Surrogate-model predictions

Compound	Symmetry	Case	Theory	Result
sphalerite (zinc monosulfide)	-	Ti_Zn–Ti_Zn	ML-predicted hybrid DFT (HSE06)	pair binding energy for neutral defects (> 0 is attractive) 0.29 eV
monoclinic hafnium(IV) oxide	-	P_O–O_i	ML-hybrid DFT (HSE06)	pair binding energy for (P_O–O_i)³⁺ from P_O³⁺ + O_i⁰ (> 0 is attractive) 4.92 eV
wurtzite aluminium nitride	P63mc, No. 186	As_N–H_i	surrogate hybrid DFT (HSE06)	pair binding energy for (As_N–H_i)²⁺ from As_N⁺ + H_i⁺ (> 0 is attractive) -0.18 eV
alpha-aluminum(III) oxide	R-3c, No. 167	Se_O–K_i	ML-hybrid DFT (HSE06)	pair binding energy for (Se_O–K_i)⁺ from Se_O⁰ + K_i⁺ (> 0 is attractive) 0.23 eV
4H-carborundum	-	S_C–Te_Si	ML-hybrid DFT (HSE06)	pair binding energy for (S_C–Te_Si)⁺ from S_C⁺ + Te_Si⁰ (> 0 is attractive) 1.02 eV
MgO	Fm-3m	Ag on Mg's site next to interstitial Fe	estimated hybrid DFT (HSE06)	pair binding energy for (Ag_Mg–Fe_i)⁺ from Ag_Mg⁻ + Fe_i²⁺ (> 0 is attractive) 1.42 eV
bixbyite In2O3	Ia-3	Ba on In's site next to interstitial H	ML-hybrid DFT (HSE06)	pair binding energy for E_F = E_v + E_g/2 (> 0 is attractive) 0.75 eV
wurtzite gallium mononitride	-	Ca_Ga–Na_i	ML-estimated hybrid DFT (HSE06)	pair binding energy for neutral defects (> 0 is attractive) 3.32 eV
rutile germanium(IV) oxide	P42/mnm, No. 136	B_Ge–H_i	ML-hybrid DFT (HSE06)	pair binding energy for neutral defects (> 0 is attractive) 4.31 eV
rutile SnO2	P42/mnm	Al on Sn's site next to interstitial K	surrogate hybrid DFT (HSE06)	pair binding energy for neutral defects (> 0 is attractive) 2.83 eV
diamond (carbon)	-	F_C–Na_i	estimated hybrid DFT (HSE06)	pair binding energy for (F_C–Na_i)⁰ from F_C⁻ + Na_i⁺ (> 0 is attractive) 3.56 eV
2H-tungsten(IV) selenide	-	Ga_W–P_Se	ML-predicted hybrid DFT (HSE06)	pair binding energy for (Ga_W–P_Se)³⁻ from Ga_W²⁻ + P_Se⁻ (> 0 is attractive) -0.83 eV
diamond-cubic Ge	Fd-3m	Ag on Ge's site next to Na on Ge's site	ML-estimated hybrid DFT (HSE06)	pair binding energy for (Ag_Ge–Na_Ge)⁻ from Ag_Ge⁰ + Na_Ge⁻ (> 0 is attractive) 1.69 eV
cuprite red copper oxide	-	Fe_Cu–S_O	surrogate hybrid DFT (HSE06)	pair binding energy for n-type limit, E_F = E_c (> 0 is attractive) 0 eV
wurtzite ZnO	P63mc	In on Zn's site next to Ta on Zn's site	surrogate hybrid DFT (HSE06)	pair binding energy for (In_Zn–Ta_Zn)³⁺ from In_Zn⁺ + Ta_Zn²⁺ (> 0 is attractive) -0.86 eV
α-SnO	P4/nmm	Al on Sn's site next to K on Sn's site	ML-predicted hybrid DFT (HSE06)	pair binding energy for (Al_Sn–K_Sn)⁰ from Al_Sn⁺ + K_Sn⁻ (> 0 is attractive) 0.54 eV
HfSiO4	I41/amd	O on Hf's site next to Sr on Hf's site	surrogate hybrid DFT (HSE06)	pair binding energy for (O_Hf–Sr_Hf)⁵⁻ from O_Hf³⁻ + Sr_Hf²⁻ (> 0 is attractive) -0.75 eV
cubic yttrium sesquioxide	Ia-3, No. 206	Mo_Y–O_i	ML-predicted hybrid DFT (HSE06)	pair binding energy for (Mo_Y–O_i)²⁻ from Mo_Y⁰ + O_i²⁻ (> 0 is attractive) 0.3 eV
monoclinic zirconium(IV) oxide	-	P_Zr–W_Zr	surrogate hybrid DFT (HSE06)	pair binding energy for (P_Zr–W_Zr)⁺ from P_Zr⁺ + W_Zr⁰ (> 0 is attractive) 0.27 eV
beta-trisilicon tetranitride	-	Nb_Si–O_N	estimated hybrid DFT (HSE06)	pair binding energy for (Nb_Si–O_N)⁻ from Nb_Si⁰ + O_N⁻ (> 0 is attractive) 1.48 eV
alpha-quartz SiO2	P3221	interstitial Fe next to interstitial Fe	estimated hybrid DFT (HSE06)	pair binding energy for (Fe_i–Fe_i)⁺ from Fe_i⁰ + Fe_i⁺ (> 0 is attractive) 0.59 eV
rhombohedral lanthanum aluminium oxide	R-3c, No. 167	B_Al–C_i	ML-estimated hybrid DFT (HSE06)	pair binding energy for (B_Al–C_i)²⁻ from B_Al⁰ + C_i²⁻ (> 0 is attractive) 1.16 eV
c-elemental silicon	-	C_Si–La_Si	ML-predicted hybrid DFT (HSE06)	pair binding energy for (C_Si–La_Si)⁰ from C_Si⁰ + La_Si⁰ (> 0 is attractive) 1.25 eV
hexagonal lanthanum sesquioxide	-	In_La–Vac_O	ML-predicted hybrid DFT (HSE06)	pair binding energy for (In_La–Vac_O)²⁺ from In_La⁰ + Vac_O²⁺ (> 0 is attractive) 0.5 eV
zinc-blende aluminium arsenide	F-43m, No. 216	Lu_Al–Zn_Al	ML-hybrid DFT (HSE06)	pair binding energy for p-type limit, E_F = E_v (> 0 is attractive) 0.09 eV
molybdenite (moly disulfide)	P63/mmc, No. 194	F_S–Hf_Mo	surrogate hybrid DFT (HSE06)	pair binding energy for n-type limit, E_F = E_c (> 0 is attractive) 0.7 eV
wurtzite beryllium monoxide	P63mc, No. 186	Hf_Be–Na_Be	estimated hybrid DFT (HSE06)	pair binding energy for (Hf_Be–Na_Be)⁰ from Hf_Be⁺ + Na_Be⁻ (> 0 is attractive) 0.92 eV
zinc blende ZnSe	F-43m, No. 216	complex formed by B on the Zn site and a Be interstitial	ML-predicted hybrid DFT (HSE06)	pair binding energy for neutral defects (> 0 is attractive) 1.3 eV
zinc-blende indium monophosphide	F-43m, No. 216	Be_In–Sr_In	ML-estimated hybrid DFT (HSE06)	pair binding energy for E_F = E_v + E_g/2 (> 0 is attractive) -0.03 eV
ZrSiO4	I41/amd	Ni on Si's site next to Ta on Zr's site	ML-predicted hybrid DFT (HSE06)	pair binding energy for (Ni_Si–Ta_Zr)⁰ from Ni_Si⁻ + Ta_Zr⁺ (> 0 is attractive) 0.64 eV
boron nitride (BN)	F-43m, No. 216	I_N–Nb_B	surrogate hybrid DFT (HSE06)	pair binding energy for E_F = E_v + E_g/2 (> 0 is attractive) 0.22 eV
ordered Hf0.5Zr0.5O2	Pc, No. 7	Sr_Hf–Sr_Zr, ordered alloy	estimated hybrid DFT (HSE06)	pair binding energy for (Sr_Hf–Sr_Zr)⁺ from Sr_Hf⁺ + Sr_Zr⁰ (> 0 is attractive) 0.85 eV